1. interface between Mo8P5 and diamond (110): ML-r2SCAN specific interface energy γ_i 4.09 J/m^2
2. (201) cubic PdPt surface (P2_13): ML-r2SCAN work function φ 5.30 eV
3. orthorhombic FeAs2O8 (Imm2): ML-r2SCAN+rVV10 hole effective mass 8.8 m₀
4. Sr10Ga3Te3 (P-62m): ML-r2SCAN E_f -0.90 eV per atom
5. β-Al0.75In0.25GaO3/β-Al1.25In0.25Ga0.5O3 on a (001) β-Al0.5Ga1.5O3 substrate: an ML model of a dielectric-dependent hybrid + spin-orbit coupling (remark: this method failed a lab check) valence band step from β-Al1.25In0.25Ga0.5O3 to β-Al0.75In0.25GaO3 0.19 eV
6. (010) orthorhombic LaIn2Se3 surface (Immm): ML-r2SCAN surface formation energy 0.21 J/m^2
7. (001) monoclinic K3Sr4Hf2BiO12 surface (C2/m), from the bulk band edges: ML-HSE06 ionization potential 4.06 eV
8. a-Se0.81Al0.07Te0.07As0.05: ML-r2SCAN+D3 (remark: a learned potential made the glass) formation energy E_f -0.04 eV per atom